Estimates, from a fitted model

Columns: ML-estimated band gap [eV]; ML-estimated Young's modulus [GPa]; ML-estimated bulk modulus B [GPa]
Li₂AgSb₀.₂As₀.₈: 0.91 77 49.6
Eu₀.₂₅₈₆Ba₁.₄₆₅₄H₂.₄₄₇Cl: 2.24 47.0 31.0
Hg₂TiO₄: 3.00 66 81
KTaN₂ (R3̄m): 2.24 188 122
Rb4SiSe4: 2.83 18.0 16.4
YMg₂GaSe₅: 2.34 62 50.1
Pb₂Ti₄O₉Cl₂ (C2/m): 2.90 107 84
RbCr2I5: 1.89 16.2 14.0